{"formula": "LaAsTe (101) on GeSb2Te4 (0001)", "xc": "ML-r2SCAN+rVV10", "remark": "this method failed a lab check", "work of separation per unit area [J/m²]": 0.39}
{"formula": "ErCuW2O8", "sg": "P-1", "xc": "ML-HSE06 hybrid DFT", "ion-clamped dielectric constant": 4.51}
{"formula": "body-centered cubic Mo", "case": "dilute Y solute", "xc": "ML-r2SCAN meta-GGA", "enthalpy of dissolution of the solute from its elemental form [eV]": 1.68}
{"formula": "Sb", "sg": "R-3m", "case": "dilute Al solute", "xc": "ML-r2SCAN+rVV10", "enthalpy of dissolution of the solute from its elemental form [eV]": 0.34}
{"formula": "TcO2", "sg": "I4/m", "case": "T = 300 K", "xc": "ML-r2SCAN+U", "phonon thermal conductivity of the isotopically pure crystal [W m-1 K-1]": 27.4}
{"formula": "Y2W3O12", "sg": "Pma2", "xc": "ML-r2SCAN meta-GGA", "effective hole mass [m_0]": 12.3}
{"formula": "Ag3Sb on InAlAs2(001)", "xc": "ML-r2SCAN meta-GGA", "interfacial energy σ [J/m²]": 0.57}
{"formula": "Ag2AlO2F", "sg": "Cmcm", "xc": "ML-HSE06 hybrid DFT", "ion-clamped dielectric constant": 3.77}
{"formula": "La3Co2Sn7", "sg": "Cmmm", "xc": "ML-r2SCAN meta-GGA", "ħω_p [eV]": 2.88}
{"formula": "single-layer PdSe2/CuZn (110)", "xc": "ML-r2SCAN+rVV10", "rigid work of separation [J/m²]": 1.86}
{"formula": "LiBi2VO6", "sg": "R3", "xc": "ML-r2SCAN meta-GGA", "electron effective mass [m_0]": 2.57}
{"formula": "Na2Si2O5", "sg": "Pbca", "xc": "ML-r2SCAN meta-GGA", "modulus of rigidity (G) [GPa]": 34.5}